Estimated by a model fitted to DFT

With ML-estimated DFT-HSE06, we obtain for Te on O's site next to a vacancy of O in monoclinic HfO2 (space group P21/c) (remark: shallow levels aren't counted) an E(4+/6+) - E_VBM of 0.67 eV.
With ML-DFT-HSE06, we obtain for a pair made of a calcium dopant on an yttrium site and a boron dopant on an yttrium site in cubic O3Y2 a binding energy of the complex for neutral pair from neutral constituents (energy released on pairing) of 0.91 eV.
With surrogate DFT-r2SCAN, we obtain for Br_i diffusion in α-quartz O2Si (space group P3_221, No. 154) (charge state -1) a migration barrier of 0.25 eV.
With estimated DFT-HSE06, we obtain for a pair made of an iron dopant on an aluminum site and a barium dopant on an aluminum site in w-AlN a binding energy of the complex for neutral pair from neutral constituents (energy released on pairing) of 0.54 eV.
Calculations on Si_i diffusion in tetragonal OSn (space group P4/nmm, No. 129) (charge state +4) with ML-estimated DFT-r2SCAN yield a migration barrier of 1.39 eV.
Calculations on a pair made of a substitutional platinum dopant and a substitutional lanthanum dopant in diamond cubic Si with ML-estimated DFT-HSE06 yield a binding energy of the complex for (La_Si-Pt_Si)^- formed from La_Si^- + Pt_Si^0 (energy released on pairing) of 1.11 eV.
Calculations on a pair made of an yttrium dopant on a silicon site and an oxygen dopant on a nitrogen site in beta-N4Si3 (space group P6_3/m, No. 176) with estimated DFT-HSE06 yield a binding energy of the complex for (O_N-Y_Si)^0 formed from O_N^+ + Y_Si^- (energy released on pairing) of 1.9 eV.
With ML-DFT-HSE06, we obtain for Fe on Ge's site next to Sb on Ge's site in α-quartz GeO2 (space group P3121) a binding energy of the complex for (Fe_Ge-Sb_Ge)^- formed from Fe_Ge^- + Sb_Ge^0 (energy released on pairing) of 0.39 eV.
With estimated DFT-r2SCAN, we obtain for Fe_i diffusion in garnet Al5O12Y3 (space group Ia-3d, No. 230) (charge state +2) a migration barrier of 0.77 eV.
With ML-predicted DFT-HSE06, we obtain for Nb on La's site next to a vacancy of O in hexagonal La2O3 (space group P-3m1) (remark: shallow levels aren't counted) an E_CBM - E(3+/4+) of 1.79 eV.
With ML-estimated DFT-HSE06, we obtain for Zn on C's site next to interstitial Li in 4H-SiC (space group P63mc) a binding energy of the complex for (Zn_C-Li_i)^+ formed from Zn_C^0 + Li_i^+ (energy released on pairing) of 0.93 eV.
Calculations on interstitial vanadium diffusion in bulk 2H-MoS2 (space group P6_3/mmc, No. 194) (charge state +3) with surrogate DFT-r2SCAN yield a migration barrier of 1.31 eV.